Values estimated by a neural network (not first-principles results)

ML-r2SCAN+rVV10 predicts that the (010) surface of Cs2AlGa3HgO8 in Cm has an ionization energy of 5.21 eV. ML-r2SCAN meta-GGA gives the (0001) hexagonal Be3N3Nb surface in #187 an ionization energy of 3.67 eV. ML-r2SCAN meta-GGA gives the (10-1) surface of InB3O6 in C2 an ionization energy of 7.72 eV. ML-r2SCAN+rVV10 predicts that the (010) monoclinic CdCs2Se3 surface in #9 has an ionization energy of 3.80 eV. ML-r2SCAN meta-GGA predicts that the (110) orthorhombic ordered Cs0.75Na0.25Pb surface in #63 has an ionization energy of 2.20 eV. ML-r2SCAN+U gives the (010) monoclinic Fe2O11Zn8 surface in #3 an ionization energy of 5.84 eV. ML-r2SCAN+rVV10 gives the (010) orthorhombic Br2CO surface in #44 an ionization energy of 6.90 eV. ML-r2SCAN meta-GGA gives the (110) monoclinic Ge2O6Ti surface in #15 an ionization energy of 8.01 eV. ML-r2SCAN+rVV10 gives the (010) monoclinic Cs2P3Se6 surface in #14 an ionization energy of 4.92 eV. ML-r2SCAN+rVV10 gives the (100) monoclinic InRb3S3 surface in #12 an ionization energy of 3.92 eV. ML-r2SCAN+rVV10 gives the (001) monoclinic Ge3Se4Sr surface in #6 an ionization energy of 4.89 eV. ML-r2SCAN+U predicts that the (001) triclinic C8H9BO5 surface in #2 has an ionization energy of 5.80 eV. ML-r2SCAN+rVV10 gives the (010) monoclinic Br2Mg2Te surface in #14 an ionization energy of 5.93 eV. ML-r2SCAN+U gives the (100) monoclinic FeGe2LiO6 surface in #4 an ionization energy of 7.32 eV. ML-r2SCAN meta-GGA gives the (001) tetragonal GeLi2Se4Sr surface in #121 an ionization energy of 5.36 eV. ML-r2SCAN+rVV10 gives the (001) orthorhombic Au2CaS4Sn surface in #23 an ionization energy of 6.31 eV.